Q: What does ML-r2SCAN+rVV10 give for a film of cubic CaTe (100) on orthorhombic RbO (011) (remark: this method failed a lab check)?
A: The work of separation is 0.2 J/m².

Task: estimate the ML-r2SCAN+rVV10 result for a film of B2 HoRh (110) on tetragonal CdAs₂ (110) (remark: this method failed a lab check).
Answer: work of separation 2.0 J/m²

Q: What does ML-r2SCAN+rVV10 give for R32 Ni3S2(01-12) on Fm-3m TaN(100) (remark: this method failed a lab check)?
A: The work of separation is 2.3 J/m².

Task: estimate the ML-r2SCAN+rVV10 result for Pm-3m Ca3SnO(100) on F-43m InP(110) (remark: this method failed a lab check).
Answer: work of separation 1.2 J/m²

Task: estimate the ML-r2SCAN+rVV10 result for a film of orthorhombic CoB (001) on orthorhombic Ni₂Ge (100) (remark: this method failed a lab check).
Answer: work of separation 3.9 J/m²

Task: estimate the ML-r2SCAN+rVV10 result for I4/mcm Mo2B(001) on C2/m Zn2V2O7(110) (remark: this method failed a lab check).
Answer: work of separation 2.9 J/m²

Task: estimate the ML-r2SCAN+rVV10 result for a film of orthorhombic LaAsTe (001) on cubic ScF₃ (100) (remark: this method failed a lab check).
Answer: work of separation 0.8 J/m²

Task: estimate the ML-r2SCAN+rVV10 result for Fd-3m ScNi2(100) on Aea2 Si2CN4(100) (remark: this method failed a lab check).
Answer: work of separation 2.4 J/m²

Task: estimate the ML-r2SCAN+rVV10 result for a film of cubic KCl (100) on TaN (112̄0) (P6̄2m) (remark: this method failed a lab check).
Answer: work of separation 0.3 J/m²

Task: estimate the ML-r2SCAN+rVV10 result for a film of cubic GeTe (100) on tetragonal SnF₄ (001) (remark: this method failed a lab check).
Answer: work of separation 0.3 J/m²

Q: What does ML-r2SCAN+rVV10 give for I4/mmm Pa(101) on P63/mmc MoTe2(0001) (remark: this method failed a lab check)?
A: The work of separation is 1.2 J/m².

Q: What does ML-r2SCAN+rVV10 give for a film of δ-Ni₂Si (001) on spinel MgIn₂S₄ (100) (remark: this method failed a lab check)?
A: The work of separation is 1.7 J/m².

Q: What does ML-r2SCAN+rVV10 give for Fm-3m Fe3Si(100) on F-43m GaAs(110), fit 3 (remark: this method failed a lab check)?
A: The work of separation is 2.4 J/m².

Task: estimate the ML-r2SCAN+rVV10 result for R-3m RbLaS2(10-11) on Fm-3m NaI(110) (remark: this method failed a lab check).
Answer: work of separation 0.4 J/m²

Q: What does ML-r2SCAN+rVV10 give for a film of hexagonal BaAgSb (112̄0) on orthorhombic RuP₂ (101) (remark: this method failed a lab check)?
A: The work of separation is 1.6 J/m².

Task: estimate the ML-r2SCAN+rVV10 result for a film of cubic CsH (100) on cubic InAs (110) (remark: this method failed a lab check).
Answer: work of separation 0.4 J/m²